Estimates, from a fitted model

Columns: ML-estimated fundamental gap [eV]; ML-estimated Debye temperature [K]; ML-estimated ΔH_f [eV per atom]; ML-estimated thermal conductivity k [W/(cm K)]; ML-estimated static dielectric constant
La$_{0.75}$Ho$_{0.25}$N = 1.34 380 -1.7 0.0270 83
Sn$_2$HN$_3$ = 2.03 430 -0.02 0.209 14.2
PRhO$_4$ = 2.48 490 -1.8 0.122 6.8
Rb2AlAgBr6 = 3.82 130 -1.5 0.00372 6.8
Ag$_{0.9}$Cu$_{0.1}$SbS$_2$ = 1.65 180 -0.25 0.00429 28.9
Ba$_9$Ga$_2$SiHg$_3$Se$_{17}$ = 1.97 180 -1.5 0.00434 13.4
K$_3$B$_{5.2}$Bi$_{0.8}$ClO$_{10}$ = 4.32 370 -2.4 0.0151 8.8
Cu$_2$Se$_3$Te = 0.73 220 -0.16 0.0425 15.3
Na3Y0.4Sc0.6Br6 = 4.14 170 -1.9 0.0073 6.8
ZrO$_{1.6}$S$_{0.4}$ = 4.05 510 -3.4 0.064 17.7
KPrBRhS$_5$ = 1.90 250 -1.2 0.0123 12.6
Ag$_{7.97}$Na$_{0.03}$SeS$_6$ = 1.01 160 -0.15 0.00280 15.2
Al$_{0.1}$Cd$_{0.7}$Sb$_{0.3}$Te$_{0.9}$ = 1.11 160 -0.38 0.0062 16.9
CaMg$_2$P$_2$ = 2.15 470 -1.1 0.067 13.2
Zn$_{0.9}$Cd$_{0.1}$S = 3.39 330 -1.0 0.066 8.4
HoFe0.6Cr0.4O3 = 1.89 470 -3.0 0.0338 22.4
Cd$_{0.85}$Pb$_{0.15}$I$_2$ = 2.91 120 -0.66 0.00447 10.9
NiH$_{1.4}$F$_{0.6}$ = 3.14 470 -0.65 0.267 8.7
Sb3Au2S7I = 1.43 160 -0.17 0.0078 27.0
Cs$_4$LaSbCl$_{12}$ [I4$_1$/amd, #141] = 3.63 140 -2.0 0.00460 6.2
Hf$_2$Sn$_3$Te$_2$S$_6$ = 0.89 200 -1.0 0.0099 33.9
BaCa(MoO$_4$)$_2$ [I4$_1$/a, #88] = 4.52 340 -2.7 0.0314 9.8
Mg$_{0.97}$Mn$_{0.03}$O = 5.91 910 -3.1 0.222 10.4
Sn0.04Ge0.96S = 1.55 270 -0.35 0.0149 21.7
BaMg$_2$As$_2$ = 1.55 320 -1.1 0.0495 13.8
O$_{0.06}$S$_{0.94}$F$_6$ = 8.52 150 -1.8 0.0141 3.14
CsK$_2$Mn$_3$P$_4$BrO$_{14}$ = 5.07 380 -2.5 0.0150 7.5
Eu3Al2P4 = 0.86 310 -1.3 0.0274 14.8
Sr$_2$SmGaS$_5$ = 3.02 290 -2.0 0.0107 14.8
Hg$_3$FeTe$_2$Br$_2$Cl$_2$ = 1.97 130 -0.59 0.00412 13.8
Ag0.65Bi0.45I1.96Br0.04 = 1.62 110 -0.37 0.00242 14.4
Al4Cd2Fe2Se7O13 = 2.61 310 -1.7 0.0217 7.7